README: all listed values are machine-learned estimates of what the stated method would give and should not be cited as calculations or measurements. Some random noise has been added.

The value we adopt for the ML-estimated HSE06 binding energy (drop in energy from two distant neutral defects to one neutral pair) of the Mn_i defect with Ru at a site normally held by C as its nearest neighbour in C (Fd-3m) is about 4.2 eV.
The neutral binding energy (referenced to the two isolated neutral defects, positive if pairing is favoured) obtained with ML-estimated HSE06 for Ba occupying one N site next to an extra Au atom between lattice sites in Si2N2O (Cmc21) is about 2.1 eV.
Result for interstitial Zr and Pt at an interstitial site on neighbouring sites in CeO2 (Fm-3m) (remark: all defects neutral), ML-estimated HSE06 level, defect-defect binding energy: 0.2 eV.
The predicted binding energy (neutral pair relative to its separate neutral parts, positive if bound) for an interstitial Au atom and the Cl interstitial in adjacent positions in the bulk 2H-WS2 lattice, using ML-estimated HSE06, is 0.9 eV.
The entry for a single Ca atom replacing Cu immediately neighbouring substitutional Mo on the Cu site in Cu2O records the ML-estimated HSE06 binding energy (separated minus paired, all defects neutral) as 0.6 eV.
The table lists the ML-estimated HSE06 pair stabilization energy (energy saved by combining two neutral defects into a neutral complex) for an extra Ta atom between lattice sites paired with a single Cu interstitial at nearest-neighbour distance in fluorite CeO2 as about 0.6 eV.
The value we adopt for the ML-estimated HSE06 neutral complex binding energy of the nearest-neighbour configuration of substitutional Ni on the Ti site and a single Au interstitial in TiO2 (I41/amd) is about 1.40 eV.
The defect-pair binding energy obtained with ML-estimated HSE06 for an extra Al atom between lattice sites next to an extra Pd atom between lattice sites in GaSb (remark: all defects neutral) is 1.1 eV.
The defect-pair binding energy that ML-estimated HSE06 assigns to the product of a single Co interstitial falling into a vacancy on the Zn sublattice in crystalline InGaZnO4, with Ga and Zn ordered in rows (remark: all defects neutral) is 6.1 eV.
